README: all listed values are machine-learned estimates of what the stated method would give and should not be cited as calculations or measurements. Some random noise has been added.

The predicted interfacial work of separation (both surfaces relaxed, impurity retained by the one that binds it more strongly) for the Pt(111)/YOF(0001) (rhombohedral oxyfluoride structure) interface with 3.5 atoms/nm² of S (remark: this method failed a lab check: a work of adhesion's change between two substrates), using estimated r²SCAN+rVV10, is about 0.4 J/m2.
Result for an interface holding 6.0e14 H atoms per square centimetre between Rh(111) and Sr$_2$TiO$_4$(001) (K2NiF4 structure) (remark: not checked against measurements), estimated r2SCAN level, work of separation: 1.0 J/m2.
Estimated work of separation (relaxed separated slabs minus the joined interface, per unit area, with the impurity on its preferred side) for the Au(001)/VN(110) (rock salt structure) stack with 5.6 atoms/nm² of C between the layers (remark: not checked against measurements) (estimated r2SCAN): about 1.2 J/m2.
We report the estimated r2SCAN work of separation (relaxed separated slabs minus the joined interface, per unit area, with the impurity on its preferred side) for the interface between Rh(111) and PtSi(011) (MnP structure) containing B at 1.9 atoms per nm² (remark: not checked against measurements) as about 3.02 J/m2.
Property: work of separation (relaxed, with the impurity staying on whichever surface gives the lower energy); system: the Ru(0001)-on-Sr-terminated SrSnO$_3$(010) (orthorhombic perovskite structure) interface carrying a sheet density of 1.1e15 Cr atoms per cm² (remark: this method failed a lab check: a work of adhesion's change between two substrates); estimated r²SCAN+rVV10 value: 2.0 J/m2.
Entry for ScB$_2$(10$\bar{1}$1) (aluminium diboride structure) covered first with 9.6 atoms/nm² of B and then with Mo(110) (remark: this method has passed no lab check, and failed one on pairs that react): estimated r²SCAN+rVV10 relaxed film-substrate work of separation = about 4.3 J/m2.
The estimated r²SCAN+rVV10 value of the interfacial work of separation for Pt(111) on YF$_3$(010) (β-YF3 structure) with H at 0.20 monolayer coverage where the two meet (remark: this method failed a lab check: a work of adhesion's change between two substrates) is 0.45 J/m2.
Using estimated r2SCAN, we find that the work of separation (relaxed, with the impurity staying on whichever surface gives the lower energy) for WO$_3$(001) (monoclinic tungsten trioxide structure) coated with Pt(001), with an amount of S equivalent to 0.77 ML at the boundary (remark: not checked against measurements) is 0.0 J/m2.
The predicted work of adhesion (energy per area to part the interface into relaxed surfaces, leaving the impurity where the energy is lower) for Rh(111) on Sr$_2$TiO$_4$(001) (K2NiF4 structure) with S at 8.7 atoms per nm² trapped beneath the film (remark: not checked against measurements), using estimated r2SCAN, is 0.2 J/m2.
The estimated r2SCAN number for the film-substrate work of separation (including relaxation, with the impurity remaining on the surface where it is more stable) of K(110) on B-terminated Ta$_2$B(001) (CuAl2 structure) with S at a dose of 4.5e14 cm^-2 trapped beneath the film (remark: not checked against measurements) is 0.78 J/m2.
Based on estimated r²SCAN+rVV10, the relaxed separation energy per unit area for the interface between Ni(001) and LiGaO$_2$(010) (β-NaFeO2 structure) containing H impurities at 7.5e14 cm⁻² (remark: this method failed a lab check: a work of adhesion's change between two substrates) is estimated at 1.3 J/m2.
The short answer is that the estimated r2SCAN film-substrate work of separation (including relaxation, with the impurity remaining on the surface where it is more stable) for an overlayer of Nb(110) on SrO-terminated SrTiO$_3$(001) (cubic perovskite structure) with F at 2.6 atoms per nm² at the buried interface (remark: not checked against measurements) is 0.6 J/m2.
The table lists the estimated r²SCAN+rVV10 relaxed work of separation (impurity left on the energetically preferred surface) for the TiN(001)/NaCl(001) (rock salt structure) interface with 0.39 ML of S (remark: this method failed a lab check: a work of adhesion's change between two substrates) as 0.3 J/m2.
For an overlayer of CuAu(101) on TaC(001) (rock salt structure) with H at a dose of 1.0e15 cm^-2 at the buried interface (remark: this method has passed no lab check, and failed one on pairs that react), estimated r²SCAN+rVV10 gives the relaxed work of separation (cost per unit area of detaching the film, with the impurity on the more favourable face) as 1.2 J/m2.
For the separation energy per unit area (after relaxation, impurity kept on the side that minimizes the energy) for CuPd(110)/In$_2$O$_3$(110) (bixbyite structure) with 5.5 Cr atoms per square nanometre between film and substrate (remark: this method failed a lab check: a work of adhesion's change between two substrates), the estimated r²SCAN+rVV10 value is 2.7 J/m2.
Going by estimated r2SCAN, the film-substrate work of separation (including relaxation, with the impurity remaining on the surface where it is more stable) for the Na(110)/N-terminated TaN(11$\bar{2}$1) (ε-TaN structure) interface with an amount of S equivalent to 1.62 ML (remark: not checked against measurements) should be 0.76 J/m2.
In the estimated r2SCAN description of Ag(111) on TaN(001) (rock salt structure) with 0.38 ML of N trapped beneath the film (remark: not checked against measurements), the work of separation is 0.8 J/m2.
